compound  space group  system  functional  remark  result
SrCdSe2S6  #2  -  ML-HSE06  -  estimated band gap 2.36 eV
Ga6ZnSr5S15  #40  -  ML-r2SCAN+rVV10  without LO-TO splitting  highest zone-center phonon 417 cm-1
In0.5Al0.1875Ga0.3125Sb/Al0.1875In0.8125Sb, strained to InSb (001)  -  -  ML-HSE06 + spin-orbit coupling  this method failed a lab check  hole barrier from the first layer into the second 0.10 eV
Au7Pd6HgNi3V3  #123  -  ML-r2SCAN  -  plasma frequency 3.35 eV
a-Sn0.9Y0.1O1.95 deposited on single-layer MoS2  -  -  ML-r2SCAN with hybrid band edges  a learned potential made the glass; this method failed a lab check  electron barrier -1.14 eV
V6Ni3As  P21/m  Ni and As on each other's sites, charge: 0  ML-r2SCAN  -  energy to exchange two nearby atoms 0.51 eV
FeReSi3Ru3  #113  -  ML-r2SCAN  -  resistivity at 300 K 52 μΩ cm
amorphous 33.3Ga2O3-41.3GeO2-25.3MgO (mol%)  -  -  ML-r2SCAN+rVV10  a learned potential made the glass  density 4.62 g/cm³